Estimates for ideal, clean interfaces

ML-estimated r2SCAN+rVV10 predicts that TiC(100) deposited on LaCu2(10-11) has a work of separation of 2.18 J/m². ML-estimated r2SCAN+rVV10 predicts that cubic HfO2(111) deposited on GdVO4(100) has a work of separation of 1.46 J/m². ML-estimated r2SCAN+rVV10 gives TiGa3(001) deposited on Mn2Au(001) a work of separation of 2.89 J/m². ML-estimated r2SCAN+rVV10 predicts that Im-3m V(110) on Fd-3m YNi2(111) has a work of separation of 3.46 J/m². ML-estimated r2SCAN+rVV10 predicts that AuBr(001) deposited on rhombohedral BaTiO3(11-20) has a work of separation of 0.27 J/m². ML-estimated r2SCAN+rVV10 gives P4/mcc NbTe4(110) on Fm-3m Ir(110) a work of separation of 2.41 J/m². ML-estimated r2SCAN+rVV10 predicts that Tm(10-10) deposited on TaP(101) has a work of separation of 3.97 J/m². ML-estimated r2SCAN+rVV10 gives TaP(101) deposited on DyH2(111) a work of separation of 2.47 J/m².